Estimated by a model fitted to DFT

[ML-estimated r2SCAN] zinc-blende GaSb, interstitial P atoms [+1]: energy barrier for diffusion (excluding formation) = 0.61 eV
[estimated HSE06] θ-Al2O3, single Cr interstitial as a nearest neighbour of the V_O defect (remark: shallow levels aren't counted): distance of the +3/+2 level below the conduction band = 4.39 eV
[ML-estimated HSE06] rutile GeO2, single P atom replacing Ge next to N on the O sublattice: fixed-charge binding energy for N_O(+5) + P_Ge(+1) → N_O–P_Ge(+6) = -0.65 eV
[ML-predicted HSE06] monoclinic HfO2, Mn substituting for Hf paired with a F atom at an interstitial site: binding energy with the Fermi level at the host's own trapped hole's level = -0.27 eV
[estimated HSE06] α-quartz SiO2 (P3221), single Mg atom replacing Si with the Sc-on-Si substitution as its nearest neighbour: pair binding energy for a Fermi level at mid-gap = -0.91 eV
[ML-estimated HSE06] wurtzite ZnO, first-neighbour pair formed by Sb occupying one Zn site and one C atom in an interstitial position (remark: shallow levels aren't counted): +3/+1 transition level relative to the CBM (downward) = 1.16 eV
[ML-HSE06] rutile SnO2, interstitial Cu atoms [+3]: diffusion barrier = 0.53 eV
[ML-HSE06] crystalline InGaZnO4, with Ga and Zn ordered in rows, nearest-neighbor pair of scandium at an indium site and arsenic in place of one oxygen atom (remark: shallow levels aren't counted): ε(+3/+2) referenced to the valence band edge = 1.3 eV